Task: estimate the ML-r²SCAN result for InHfOs2 (Fm-3m).
Answer: incompressibility 230 GPa

Task: estimate the ML-r2SCAN+D4 result for Bi4O3 (R-3m).
Answer: estimated energy band gap 0.00 eV